Read every value below as a machine-learned estimate of what the stated method would give, not as a calculation or measurement. Some random noise has been added.

Checked the estimated r2SCAN segregation energy per atom (most stable interface position minus a position inside the semiconductor) for the Cu_i defect at the interface between Pt (fcc) and Si(110) (remark: an idealized interface) and got about -2.0 eV.
[estimated HSE06] The interstitial binding energy (relative to the existing neutral cluster and a distant neutral interstitial, positive if bound) for a vacancy decorated with one Mg on adjacent substitutional sites in Ge with the C interstitial attached is 4.0 eV.
Property: relaxed separation work (lower of the values for leaving the impurity on the film or on the substrate); system: Rh(111) in contact with TiSi(110) (FeB structure) across an interface containing 4.5e14 F atoms per square centimetre (remark: this method has passed no lab check, and failed one on pairs that react); estimated r2SCAN+rVV10 value: about 3.0 J/m².
Within estimated r2SCAN, the energy of segregation (dopant at the optimal interface site minus dopant in the semiconductor) for interstitial Sc in the interfacial region of Mo3Si (A15)/Si(110) (remark: an idealized interface) comes to -2.15 eV.
The estimated r2SCAN number for the interface segregation energy (lowest-energy interface site minus semiconductor bulk site) of S at a site normally held by Si at the buried interface of Zr5Ge3 (Mn5Si3 type)-covered SiGe(001) (remark: an idealized interface) is -3.2 eV.
In the estimated HSE06 description of a single Bi atom replacing P adjacent to one Cl atom in an interstitial position in zinc-blende GaP, the binding energy (drop in energy from two distant neutral defects to one neutral pair) is about 0.6 eV.
Modelling C (Fd-3m) containing the Fe-on-C substitution and Ca substituting for C as nearest neighbours (remark: all defects neutral) with estimated HSE06, one finds that the binding energy is 2.9 eV.
When an overlayer of Bi(0001) on TaN(10-10) (tungsten carbide structure) with a sheet density of 4.0e14 N atoms per cm² at the buried interface (remark: not checked against measurements) is treated with estimated r2SCAN, the relaxed work of separation is 0.1 J/m².
Checked the estimated HSE06 pair dissociation energy (energy needed to split the neutral pair into isolated neutral defects) for the first-neighbour pair formed by a single Fe interstitial and the F interstitial in WS2 (P63/mmc) and got 2.3 eV.
For reference, the estimated r2SCAN relaxed work of separation (impurity left on the energetically preferred surface) for an overlayer of CuAu(101) on LiF(001) (rock salt structure) with an amount of Cr equivalent to 0.25 ML at the buried interface (remark: not checked against measurements) is 0.89 J/m².
Estimated r2SCAN+rVV10 predicts the interfacial work of separation (both surfaces relaxed, impurity retained by the one that binds it more strongly) for Mo(110) on Ta3N5(110) (pseudobrookite structure) with 5.3e14 Cl atoms per square centimetre trapped beneath the film (remark: this method failed its lab check) to be 0.4 J/m².
Estimated r2SCAN+rVV10 puts the relaxed separation work for an overlayer of RuAl(110) on Y-ended aluminium diboride-type YB2(11-21) with a sheet density of 1.3e15 Si atoms per cm² at the buried interface (remark: this method has passed no lab check, and failed one on pairs that react) at about 3.43 J/m².
The estimated r2SCAN+rVV10 number for the relaxed separation energy per unit area of Nb(110) on N-ended Ta2N(-12-11) (ε-Fe2N structure) with O at a coverage of 0.62 ML between them (remark: this method has passed no lab check, and failed one on pairs that react) is 2.65 J/m².
[estimated r2SCAN+rVV10] The film-substrate work of separation (including relaxation, with the impurity remaining on the surface where it is more stable) for an overlayer of Tl(0001) on Zr-ended 211 MAX-type Zr2SnC(0001) with H at 0.86 monolayer coverage at the buried interface (remark: this method has passed no lab check, and failed one on pairs that react) is 0.99 J/m².
